Machine-learning estimates, not calculations

Within ML-predicted r²SCAN+rVV10, a cubic LuPd(110)/cubic boron arsenide (110) junction (remark: this method failed a lab check: work of separation) is found to have a work of separation of 2.43 J m⁻².